# Surrogate-model predictions for known or invented materials (not first-principles results)

With ML-r2SCAN+rVV10, we obtain for cubic LaSn₃ (100) with a face-centered cubic Pt (100) overlayer (remark: this method failed a lab check) a work of separation of 3.90 J/m².

Calculations on Ac₃Cu₄Si₄ in No. 71 with ML-DFT-r2SCAN yield a predicted band gap of 0.00 eV.